triclinic Na2Co(SF4)2·2H2O in P-1, #2 by ML-r2SCAN+U and HSE06 => static permittivity 4.74
RbBiO2 in C2/c by ML-r²SCAN => static permittivity 11.0
tetragonal CdS2Zn in P-4m2, #115 by ML-r²SCAN => static permittivity 9.0
monoclinic Cr2NbO6Ta in P21/c, #14 by ML-r2SCAN+U, with HSE06's ε∞ => static permittivity 26.5
monoclinic S5Ta2 in P21/m, #11 by ML-r2SCAN0 => static permittivity 17.8
orthorhombic C2N3Si5 in Cmm2, #35 by ML-r²SCAN => static permittivity 9.4
trigonal AsNiO7Re in P-3, #147 by ML-r2SCAN+U and HSE06 => static permittivity 7.4
orthorhombic Al2O4Sn in Ama2, #40 by ML-r²SCAN => static permittivity 10.6
CsCu5Se3 in Pmma by ML-r2SCAN and r2SCAN+rVV10 => static permittivity 15.8
Ca3CuO4 in Pm-3m by ML-r2SCAN, with HSE06's ε∞ => static permittivity 15.4
orthorhombic Ac3AlTe6 in Cmc21, #36 by ML-r²SCAN => static permittivity 12.8
rhombohedral NP3Sr6 in R-3c, #167 by ML-r²SCAN => static permittivity 15.9